Estimated by a model fitted to DFT

Task: estimate the estimated r2SCAN+rVV10 result for ZnSiAs2(110) covered by Ni5Ge3(100) (remark: this method failed a lab check: work of separation).
Answer: work of separation 2.1 J m-2

Task: estimate the estimated r2SCAN+rVV10 result for P42/mnm IrO2(110) on P-3m1 Sc2C(01-11).
Answer: work of separation 5.6 J m-2

Task: estimate the estimated r2SCAN+rVV10 result for MgPd(110) covered by NbP(101).
Answer: work of separation 2.5 J m-2

Q: What does estimated r2SCAN+rVV10 give for InSe(0001) [P-6m2] covered by CuInSe2(110)?
A: The work of separation is 0.2 J m-2.

Q: What does estimated r2SCAN+rVV10 give for the Hf(0001)–TiSi(110) interface (remark: this method has passed no lab check, and failed one on pairs that react)?
A: The work of separation is 3.2 J m-2.

Task: estimate the estimated r2SCAN+rVV10 result for MgBe2N2(0001) covered by PtIn2(111) (remark: this method failed a lab check: work of separation).
Answer: work of separation 0.5 J m-2

Q: What does estimated r2SCAN+rVV10 give for Im-3m Nb(111) on Fd-3m Bi2Ir2O7(111)?
A: The work of separation is 4 J m-2.

Q: What does estimated r2SCAN+rVV10 give for SnF4(001) covered by BaSnO3(110)?
A: The work of separation is 0.6 J m-2.

Q: What does estimated r2SCAN+rVV10 give for the Pt3Sn(111)–KBr(110) interface (remark: this method failed a lab check: a work of adhesion's change between two substrates)?
A: The work of separation is 0.6 J m-2.

Q: What does estimated r2SCAN+rVV10 give for PrOCl(001) covered by NiB(111) (remark: this method failed a lab check: work of separation)?
A: The work of separation is 0.4 J m-2.

Q: What does estimated r2SCAN+rVV10 give for RbLaO2(10-14) covered by Ga(001) (remark: this method failed a lab check: work of separation)?
A: The work of separation is 0.8 J m-2.

Task: estimate the estimated r2SCAN+rVV10 result for Os(0001) on MoO2(−101) (tugarinovite structure) (remark: this method has passed no lab check, and failed one on pairs that react).
Answer: work of separation 1.6 J m-2

Task: estimate the estimated r2SCAN+rVV10 result for Fm-3m Ag(100) on I4/mcm Ta2B(211).
Answer: work of separation 2.7 J m-2

Task: estimate the estimated r2SCAN+rVV10 result for ZnWO4(110) covered by ZrTe2(0001) (remark: this method failed a lab check: work of separation).
Answer: work of separation 0.3 J m-2

Q: What does estimated r2SCAN+rVV10 give for NaCl(110) covered by CaMg2As2(0001)?
A: The work of separation is 0.4 J m-2.

Task: estimate the estimated r2SCAN+rVV10 result for Mo2N(100) covered by Ag(111).
Answer: work of separation 2.2 J m-2

Q: What does estimated r2SCAN+rVV10 give for GaAs(110) covered by MnSb(10-10) (remark: this method failed a lab check: work of separation)?
A: The work of separation is 1.3 J m-2.

Q: What does estimated r2SCAN+rVV10 give for Imm2 Cu2SnTe3(101) on R-3 MgPSe3(0001) (remark: this method failed a lab check: work of separation)?
A: The work of separation is 0.3 J m-2.

Task: estimate the estimated r2SCAN+rVV10 result for Pnnm FeP2(101) on I-4 Cu2ZnSnS4(100).
Answer: work of separation 1.3 J m-2

Q: What does estimated r2SCAN+rVV10 give for Pm-3m NdHg(111) on Fd-3m Pd13Te3(111)?
A: The work of separation is 3.5 J m-2.

Q: What does estimated r2SCAN+rVV10 give for GeS(100) covered by Mo3Ge(100) (remark: this method failed a lab check: work of separation)?
A: The work of separation is 2.3 J m-2.

Task: estimate the estimated r2SCAN+rVV10 result for cubic ZnS(100) covered by HfRu(110) (remark: this method failed a lab check: work of separation).
Answer: work of separation 2.3 J m-2

Task: estimate the estimated r2SCAN+rVV10 result for Fm-3m Yb(111) on P6/mmm ScB2(0001).
Answer: work of separation 3.9 J m-2

Q: What does estimated r2SCAN+rVV10 give for OsAl2(001) covered by TiRu(111) (remark: this method failed a lab check: work of separation)?
A: The work of separation is 4.1 J m-2.

Q: What does estimated r2SCAN+rVV10 give for BaGeF6(01-12) covered by AlSb(110)?
A: The work of separation is 0.4 J m-2.

Task: estimate the estimated r2SCAN+rVV10 result for Sc(0001) on Ca-ended CaSnO3(010) (orthorhombic perovskite structure) (remark: this method failed a lab check: a work of adhesion's change between two substrates).
Answer: work of separation 1.9 J m-2

Task: estimate the estimated r2SCAN+rVV10 result for Fe(110) covered by monoclinic MoO2(100).
Answer: work of separation 2.7 J m-2

Task: estimate the estimated r2SCAN+rVV10 result for I41/amd Mo2N(100) on P4/mmm NbIr(110).
Answer: work of separation 4.6 J m-2

Task: estimate the estimated r2SCAN+rVV10 result for P63/mmc Ti2AlC(0001) on Im-3m Mo(111).
Answer: work of separation 4.1 J m-2

Task: estimate the estimated r2SCAN+rVV10 result for Ti2O(01-11) covered by CaAg(010).
Answer: work of separation 1.5 J m-2

Task: estimate the estimated r2SCAN+rVV10 result for I-4 ZnIn2Se4(100) on P-42m AgIn5Se8(001).
Answer: work of separation 0.3 J m-2

Task: estimate the estimated r2SCAN+rVV10 result for Im-3m Na(110) on P-3m1 Nd2O2Se(0001) (remark: this method failed a lab check: work of separation).
Answer: work of separation 0.5 J m-2